Estimated by a model fitted to DFT

| Compound | Case | Functional | Remark | Result |
|---|---|---|---|---|
| quartz-type GeO2 | Hf substituting for Ge beside C in place of one O atom | surrogate HSE06 | shallow levels aren't counted | location of ε(+4/+3) above the valence band edge 0.83 eV |
| corundum (Al2O3) | Hf_Al-Na_i pair | surrogate HSE06 | shallow levels aren't counted | +1/0 ionization level above the VBM 6.21 eV |